ML-r2SCAN+rVV10 predicts that a-Pb0.66Ba0.28Zr0.06O1.06 (remark: a learned potential made the glass) has a Young's modulus E of 32.0 GPa.
ML-hybrid DFT (HSE06) gives a terbium-on-strontium substitution in Ga1 S5 Sc1 Sr2 (space group Cmc2_1, no. 36) (remark: further charges may be stable; 4f levels left out) a (+/0) thermodynamic transition level above the valence band edge of 2.83 eV.
ML-HSE06 + spin-orbit coupling gives the Ge0.875Sn0.125/Si0.53125Ge0.46875 interface on Si0.90625Ge0.09375(001) (remark: this method failed a lab check) a ΔE_v (first layer relative to the second layer) of 0.83 eV.
ML-r2SCAN+rVV10 gives Rb2 Se3 Si1 (space group Cc, no. 9) a predicted band gap E_g of 2.65 eV.
ML-DFT (r2SCAN) gives C27 Co1 Si26 (space group Immm, no. 71) a formation energy from the elements of -0.18 eV per atom.
ML-DFT (r2SCAN) predicts that Ga2 Ni9 Sn1 (space group P4/mmm, no. 123) has a compression modulus of 197 GPa.
ML-DFT (r2SCAN) gives Ac2 O10 Ra1 Ti3 (space group Cmcm, no. 63) a high-frequency dielectric constant of 5.07.
ML-DFT (r2SCAN) predicts that Rh3Se8 on α-Ga2O3(11-20) has an areal energy density of the interface of 1.69 J m-2.
ML-DFT (r2SCAN) gives a (1 1 0) slab of ordered LiAlTi0.5Hf0.5O4 (space group P222_1, no. 17) a VBM depth below vacuum of 6.47 eV.
ML-hybrid DFT (HSE06) gives At1 C2 Cs2 F3 K1 O6 Pb2 Tl1 (space group P-6m2, no. 187) a high-frequency dielectric constant of 3.26.
ML-HSE06 + spin-orbit coupling gives the GaAs0.6875P0.3125/GaAs0.8125P0.1875 interface on GaAs(001) (remark: this method failed a lab check) a ΔE_v (first layer relative to the second layer) of -0.03 eV.
ML-RPBE gives the (10-10) surface of Ni2Ga2Ge (space group P3m1) a Cl adsorption energy (RPBE) of -0.76 eV.